Approximate values from a learned model for possibly hypothetical materials (not simulated directly).

formula  symmetry  system  functional  remark  result
ZrO2(001) [P4_2/nmc]/CsHgF3(110) [Pm-3m] stack, coincidence cell 4  -  -  ML-r2SCAN+rVV10 with HSE06 band edges  -  valence-band edge of ZrO2 above that of CsHgF3 -0.27 eV
trigonal LiFeIO6  P312  -  ML-DFT (r2SCAN)  -  conduction-band effective mass 3.4 m₀
amorphous Si86La14 oxynitride with 7% N  -  -  ML-DFT (r2SCAN)  a learned potential made the glass  formation energy per atom -2.86 eV/atom
SiC1.381 glass (2.722 g/cm3)  -  -  ML-r2SCAN+rVV10  a learned potential made the glass  formation energy per atom 0.33 eV/atom
monoclinic BiSb2S5  C2  -  ML-hybrid DFT (HSE06)  -  estimated energy band gap 1.51 eV
triclinic CsIn2AlF6  P-1  -  ML-hybrid DFT (HSE06)  -  estimated energy band gap 3.17 eV
orthorhombic NbPd7  Cmmm  -  ML-DFT (r2SCAN)  without LO-TO splitting  highest-frequency Γ mode without LO–TO splitting 230 cm⁻¹
orthorhombic Ba3CaNp2O9  C222_1  -  ML-GW (G0W0@r2SCAN)  -  estimated energy band gap 2.71 eV
monoclinic ordered ZnGa1.5Al3.5  P2/m  -  ML-DFT (r2SCAN)  -  plasma frequency 9.04 eV
(111)-oriented monoclinic CsAg3Te2 surface  C2/m  from the bulk band edges  ML-r2SCAN+rVV10  -  ionization potential (IP) 4.16 eV
SnSe glass (atomic ratio Sn:Se = 63:37)  -  -  ML-r2SCAN with HSE06's shift  a learned potential made the glass; this method failed a lab check  estimated Tauc bandgap Eg 0.30 eV
LiHgZn2BS5  P1  -  ML-r2SCAN+rVV10  without LO-TO splitting  highest-frequency Γ mode without LO–TO splitting 691 cm⁻¹
Si0.71875Ge0.21875Sn0.0625/MgS heterojunction on a (001) Si0.5Ge0.5 substrate  -  -  ML-HSE06 + SOC  this method failed a lab check  conduction-band edge of MgS above that of Si0.71875Ge0.21875Sn0.0625 0.60 eV
tetragonal AlCrGeO6  P4_2nm  -  ML-r2SCAN+U  -  compression modulus 245 GPa
rhombohedral Zr6Pb4C3  R-3m  neutral point defect V_C, C-rich  ML-DFT (r2SCAN)  -  E_f 2.79 eV
Mo3Y in contact with ZrO2, with 7 interfacial O atoms per nm²  -  -  ML-DFT (r2SCAN)  a learned potential made the glass  work of adhesion Wad for rigid separation 3.58 J m⁻²